Machine-learning estimates, not calculations

wurtzite AlN (P63mc), yttrium substituting for aluminum beside niobium on the aluminum site / ML-estimated HSE06 (remark: shallow levels aren't counted) / location of ε(+2/+1) above the valence band edge: 2.96 eV